ML-r²SCAN predicts that Li2Pd3Si5 [P4/mmm] has an absorption of a small sphere in water (700 to 1350 nm) of 5.13 μm²/μm³.
ML-r²SCAN predicts that LaSc(BO3)2 [R-3] has an elastic constant (C33) of 155 GPa.
ML-r2SCAN+U gives V₂InScSe₈ [Pnnm] a largest atomic moment of 1.81 μB.
ML-r²SCAN gives IrCu₄FeAl₆Ti₂Hf₄ [P4/mmm] a hydrostatic bulk modulus of 142 GPa.
ML-r²SCAN gives RuV₈ [I4/mmm] a mean phonon frequency of 213 cm-1.
ML-r²SCAN gives Cs3RbSr4F12 [P212121] a mean longitudinal polar phonon of 30.4 meV.
ML-r²SCAN gives amorphous Ta48Hf52 (remark: a learned potential made the glass) a mean bond length of 3.070 Å.
ML-r²SCAN predicts that Ba2Sr2TeWO10 [Pnma] has a minimum lattice thermal conductivity of 0.94 W/(m K).
ML-r2SCAN and r2SCAN+rVV10 gives Ca3ZnSn4Te5S3 [Pnma] a refractive index of 3.39.
ML-r2SCAN+rVV10 gives Sc₃CF₃ [R3̄] a Debye temperature of 490 K.
ML-r2SCAN+U shifted to the HSE06 gap gives Na3In2NbO9 [C2] a refractive index at long wavelengths of 1.86.
ML-r2SCAN+rVV10 gives Ag₂Rb₄SbAs [Amm2] a highest phonon frequency of 216 cm-1.
ML-r²SCAN predicts that NbMo14Ga [Cmmm] has a cohesive energy of 5.52 eV/atom.
ML-r2SCAN+rVV10 predicts that K₃SeCl [C2/m] has a distance to the next valence band of 0.011 eV.
ML-r2SCAN+rVV10 gives perovskite LaRhO₃(100) with a PbFCl-type LaSF(001) overlayer an interface dipole of 0.90 eV.
ML-r²SCAN predicts that SnPd₂La₃ [P3̄m1] has a mean interband ε2 from 800 to 2500 nm of 34.1.